Estimates, from a fitted model

For each compound: ML-estimated electrical resistivity [μΩ-cm]; ML-estimated shear modulus [gigapascals]; ML-estimated highest phonon frequency [cm⁻¹]
VSiP = 88, 120, 473
Bi3Mg (space group P4/mmm) = 61, 10, 138
intermetallic CdFe3Ni = 30.9, 50, 288
intermetallic LaAgPb3 = 55, 20, 145
Sc(FeGe)2 = 223, 56, 324
HoFe2Si2 (holmium iron silicide) = 90, 72, 427
cobalt digermanide = 24.1, 68, 274
BaCo2C2 = 64, 51, 961